Neural-network predictions for real and hypothetical materials (not first-principles results).

| Crystal | Symmetry | Functional | Remark | Result |
|---|---|---|---|---|
| Ge26H28O2S4 | P-1 | ML-r2SCAN+rVV10 | - | mean electron mass 0.9 m_e |
| amorphous As5Te70Se25 | - | ML-r2SCAN with HSE06's shift | a learned potential made the glass; this method failed a lab check | predicted Tauc gap 0.6 eV |